Estimates for ideal, clean interfaces

| Crystal | Method | Remark | Result |
|---|---|---|---|
| CuZn(110) on MoB(110) (α-MoB structure) | ML-r2SCAN+rVV10 | this method has passed no lab check, and failed one on pairs that react | ideal work of separation (W_sep) 3.1 J/m^2 |
| B3 AlSb(110)/cubic AlP(110) junction | ML-r2SCAN+rVV10 | - | separation work 0.9 J/m^2 |